Estimated by a model fitted to DFT

RuSi (100)/ScPtSb (100) interface by ML-r²SCAN+rVV10 -> separation work 2.92 J/m^2
C2/m Sr2Ru3O10(100) on Fd-3m LaPt2(111) by ML-r²SCAN+rVV10 -> separation work 3.75 J/m^2
Nd2O3 (0001)/Bi2GeTe4 (0001) interface by ML-r²SCAN+rVV10 -> separation work 0.28 J/m^2
Pt2Si (101)/GeSe (100) interface by ML-r²SCAN+rVV10 (remark: this method failed a lab check: work of separation) -> separation work 1.23 J/m^2
P63/mmc PdTe(10-10) on Fm-3m Ni(100) by ML-r²SCAN+rVV10 -> separation work 2.48 J/m^2
tetragonal MoO2 (001)/TeO2 (100) interface by ML-r²SCAN+rVV10 (remark: this method failed a lab check: work of separation) -> separation work 1.07 J/m^2
Ni (111)/Cu2ZnSiTe4 (110) interface by ML-r²SCAN+rVV10 (remark: this method failed a lab check: work of separation) -> separation work 1.23 J/m^2
Fd-3m ScNi2(111) on R-3m Pt3Te4(0001) by ML-r²SCAN+rVV10 -> separation work 2.1 J/m^2
Mg (0001)/PbBr2 (001) interface by ML-r²SCAN+rVV10 (remark: this method failed a lab check: work of separation) -> separation work 0.35 J/m^2
TbHg (110)/TiO2 (101) [I41/amd] interface by ML-r²SCAN+rVV10 (remark: this method failed a lab check: work of separation) -> separation work 2.34 J/m^2
Co2AlSi2 (0001)/ZrC (100) interface by ML-r²SCAN+rVV10 -> separation work 2.72 J/m^2
LaZn (110)/ScRh3 (100) interface by ML-r²SCAN+rVV10 -> separation work 4.15 J/m^2
P63/mmc Ru(10-10) on F-43m CuCl(110) by ML-r²SCAN+rVV10 (remark: this method failed a lab check: work of separation) -> separation work 1.86 J/m^2
Na2S (110)/Mg2Si (110) interface by ML-r²SCAN+rVV10 -> separation work 1.34 J/m^2
Ni2Ge (100)/Pb (100) interface by ML-r²SCAN+rVV10 -> separation work 1.69 J/m^2
Cmcm TiSi2(010) on Pmc21 ScAlN2(110) [wurtzite (10-10)] by ML-r²SCAN+rVV10 (remark: this method failed a lab check: work of separation) -> separation work 2.09 J/m^2
FeRh (100)/CoGa (110) interface by ML-r²SCAN+rVV10 -> separation work 4 J/m^2
TaN (10-11) [P-6m2]/Rh2P (110) interface by ML-r²SCAN+rVV10 -> separation work 4.04 J/m^2
Nb3Al2C (100)/Na3OCl (100) interface by ML-r²SCAN+rVV10 (remark: this method failed a lab check: work of separation) -> separation work 1.87 J/m^2
PtSi (011)/YSF (0001) interface by ML-r²SCAN+rVV10 (remark: this method failed a lab check: work of separation) -> separation work 0.8 J/m^2
ThP (100)/BaSnO3 (100) interface by ML-r²SCAN+rVV10 (remark: this method failed a lab check: work of separation) -> separation work 2.44 J/m^2
HfSi2 (021)/GdScO3 (100) interface by ML-r²SCAN+rVV10 (remark: this method failed a lab check: work of separation) -> separation work 1.34 J/m^2
IrAs3 (110)/Sc2Te3 (001) interface by ML-r²SCAN+rVV10 -> separation work 1.28 J/m^2
GaP (110)/cubic PbTiO3 (110) interface by ML-r²SCAN+rVV10 -> separation work 1.48 J/m^2
Pt (110)/InF3 (01-12) interface by ML-r²SCAN+rVV10 (remark: this method failed a lab check: work of separation) -> separation work 0.86 J/m^2
P-3m1 Ge2As2Te5(0001) on P63/mmc MoS2(0001) by ML-r²SCAN+rVV10 -> separation work 0.3 J/m^2
Ba2ZnBi2 (010)/hexagonal CdSe (11-20) interface by ML-r²SCAN+rVV10 -> separation work 0.82 J/m^2
PtSi (100)/Pt (110) interface by ML-r²SCAN+rVV10 -> separation work 4.5 J/m^2
BaNb4O6 (001)/NdScO3 (101) interface by ML-r²SCAN+rVV10 (remark: this method failed a lab check: work of separation) -> separation work 2.07 J/m^2
P63/mmc Tc(10-11) on Pnma TiB(101) by ML-r²SCAN+rVV10 -> separation work 5.06 J/m^2
Tl (0001)/rutile-structured RuO2 (100) interface by ML-r²SCAN+rVV10 (remark: this method has passed no lab check, and failed one on pairs that react) -> ideal work of separation (W_sep) 1.15 J/m^2
LaPb3 (111)/RbLuO2 (0001) interface by ML-r²SCAN+rVV10 (remark: this method failed a lab check: work of separation) -> separation work 0.43 J/m^2